## TiN(001) bonded to KTaO$_{3}$(110) (cubic perovskite type)
ML-r2SCAN+rVV10 results
remark: this method failed a lab check
work of separation: 0.94 J/m²

## Pt$_{3}$Sn(111) bonded to HfO$_{2}$(100) (polar orthorhombic hafnia structure)
ML-r2SCAN+rVV10 results
remark: this method failed a lab check
work of separation: 1.02 J/m²

## CoAl(110) bonded to Si$_{3}$N$_{4}$(0001) (β-silicon nitride structure)
ML-r2SCAN+rVV10 results
remark: this method failed a lab check
work of separation: 2.14 J/m²

## Li(110) bonded to TaN(001) (rock salt structure)
ML-r2SCAN+rVV10 results
remark: this method failed a lab check
work of separation: 1.83 J/m²

## Zn(0001) on YF3(001) (β-YF3 structure)
ML-r2SCAN+rVV10 results
remark: this method failed a lab check
work of separation: 0.44 J/m²

## TiN(001) bonded to KBr(110) (rock salt type)
ML-r2SCAN+rVV10 results
remark: this method failed a lab check
work of separation: 0.36 J/m²

## In(101) bonded to Pd$_{2}$Si(10−11) (Fe2P type)
ML-r2SCAN+rVV10 results
remark: this method failed a lab check
work of separation: 1.91 J/m²

## Mg(0001) bonded to AlF$_{3}$(10−10) (rhombohedral trifluoride type)
ML-r2SCAN+rVV10 results
remark: this method failed a lab check
work of separation: 0.42 J/m²

## Tl(0001) bonded to TiO2-terminated BaTiO$_{3}$(001) (cubic perovskite type)
ML-r2SCAN+rVV10 results
remark: this method failed a lab check
work of separation: 0.73 J/m²

## Pd(111) bonded to GaN(11−20) (wurtzite type)
ML-r2SCAN+rVV10 results
remark: this method failed a lab check
work of separation: 2.25 J/m²

## Be(0001) bonded to MgO(110) (rock salt type)
ML-r2SCAN+rVV10 results
remark: this method failed a lab check
work of separation: 1.88 J/m²

## Pt(111) on B-ended ScB2(0001) (aluminium diboride structure)
ML-r2SCAN+rVV10 results
remark: this method failed a lab check
work of separation: 4.78 J/m²

## Ce(001) bonded to AlF$_{3}$(01−12) (rhombohedral trifluoride type)
ML-r2SCAN+rVV10 results
remark: this method failed a lab check
work of separation: 1.05 J/m²

## TiN(001) bonded to Li$_{2}$O(110) (antifluorite type)
ML-r2SCAN+rVV10 results
remark: this method failed a lab check
work of separation: 1.05 J/m²

## NiAl(110) bonded to BeAl$_{2}$O$_{4}$(101) (olivine type)
ML-r2SCAN+rVV10 results
remark: this method failed a lab check
work of separation: 1.29 J/m²

## Cu(111) bonded to Sr-terminated SrHfO$_{3}$(101) (orthorhombic perovskite type)
ML-r2SCAN+rVV10 results
remark: this method failed a lab check
work of separation: 1.01 J/m²

## Re(0001) on Mg-ended KMgF3(001) (cubic perovskite structure)
ML-r2SCAN+rVV10 results
remark: this method failed a lab check
work of separation: 0.55 J/m²

## Hf(0001) bonded to N-terminated Ta$_{2}$N(11−21) (ε-Fe2N type)
ML-r2SCAN+rVV10 results
remark: this method failed a lab check
work of separation: 4.34 J/m²

## W(110) bonded to TaC(110) (rock salt type)
ML-r2SCAN+rVV10 results
remark: this method failed a lab check
work of separation: 5.40 J/m²

## AgMg(110) bonded to Al$_{2}$O$_{3}$(100) (β-gallia structure)
ML-r2SCAN+rVV10 results
remark: this method failed a lab check
work of separation: 0.47 J/m²

## Pd(001) on HfO2(110) (polar orthorhombic hafnia structure)
ML-r2SCAN+rVV10 results
remark: this method failed a lab check
work of separation: 1.71 J/m²

## Ga(010) bonded to MgAl$_{2}$O$_{4}$(001) (spinel type)
ML-r2SCAN+rVV10 results
remark: this method failed a lab check
work of separation: 0.42 J/m²

## Pd(001) bonded to LaB$_{6}$(111) (calcium hexaboride type)
ML-r2SCAN+rVV10 results
remark: this method failed a lab check
work of separation: 3.21 J/m²

## In(101) on Ga-ended Ti2GaC(0001) (211 MAX structure)
ML-r2SCAN+rVV10 results
remark: this method failed a lab check
work of separation: 1.55 J/m²